Machine-learning estimates, not calculations

## silicon, vacant Si site next to interstitial Ni
ML-HSE06 results
remark: shallow levels aren't counted
-1/-2 thermodynamic level (from VBM): 0.97 eV

## SiGe, ordered as zinc blende (the real alloy is random), single In atom replacing Ge adjacent to S substituting for Ge
ML-estimated HSE06 results
binding energy (positive if they attract) (In_Ge(-1) + S_Ge(+1) → In_Ge–S_Ge(0)): 0.53 eV

## SiC in P63mc, +4 state of the W interstitial, 4H
ML-estimated r2SCAN results
migration enthalpy: 2.26 eV

## litharge-type SnO, substitutional Al on the Sn sublattice paired with Y substituting for Sn
surrogate HSE06 results
remark: shallow levels aren't counted
thermodynamic +1/0 level above the valence band: 0.08 eV

## bixbyite In2O3 in Ia-3, Be atom occupying an In site next to Si on the In site
ML-predicted HSE06 results
remark: shallow levels aren't counted
+1/0 charge-state transition energy above the VBM: 1.22 eV

## anatase TiO2, nearest-neighbor pair of a Cl_i interstitial and Sr substituting for Ti
ML-predicted HSE06 results
binding energy when E_F lies at the host's own trapped hole's level: 0.32 eV

## InGaZnO4 in P2/m, W occupying one In site next to P substituting for In, an ordered alloy
estimated HSE06 results
binding energy of the +5 complex: -0.89 eV

## Hf0.5Zr0.5O2 in hafnia's polar orthorhombic form, with Hf and Zr in alternate (001) planes, Li at an interstitial site and the Ag-on-Hf substitution on neighbouring sites
ML-HSE06 results
remark: shallow levels aren't counted
E(0/-1) − E_VBM: 1.34 eV

## YOF, interstitial Ru atoms carrying total charge 0, rhombohedral
ML-estimated HSE06 results
energy barrier for diffusion (excluding formation): 1.71 eV

## hexagonal GeO2, one S atom in place of a host O atom immediately neighbouring Ba occupying one Ge site
ML-HSE06 results
remark: shallow levels aren't counted
thermodynamic charge transition level (0/-1) from the valence band: 3.3 eV

## 2H-WS2 in P63/mmc, Nb_W-Ta_W complex
ML-predicted HSE06 results
energy lowering upon pairing, Nb_W(-1) + Ta_W(-1) + h⁺ → Nb_W–Ta_W(-1): -0.29 eV

## monoclinic HfO2, nearest-neighbor pair of a nitrogen interstitial and the oxygen vacancy
estimated HSE06 results
remark: shallow levels aren't counted
energy of the +4/+3 transition above the valence band top: 1.29 eV

## wurtzite GaN, 1NN complex of the Hf_Ga substitutional defect with the C-on-Ga substitution
surrogate HSE06 results
binding energy (positive if they attract) (C_Ga(+1) + Hf_Ga(+1) → C_Ga–Hf_Ga(+2)): 0.04 eV

## ZrSiO4 in I41/amd, Sb substituting for Si adjacent to P substituting for Zr
ML-predicted HSE06 results
pair binding energy (P_Zr(-1) + Sb_Si(+1) → P_Zr–Sb_Si(0)): 1.38 eV

## zinc sulphide (ZnS) in F4̄3m, interstitial vanadium diffusion, zinc-blende, 2+ charge state
ML-estimated r²SCAN results
migration barrier: 1.19 eV

## cuprite (Cu2O), As on Cu's site next to N on O's site
ML-HSE06 results
remark: shallow levels aren't counted
energy of the 0/-1 transition above the valence band top: 1.92 eV